# Neural-network predictions for known or invented materials (not simulated directly)

[ML-DFT-r2SCAN] ZnScBiO4(041) surface (Cmcm, orthorhombic): ionization potential = 5.3 eV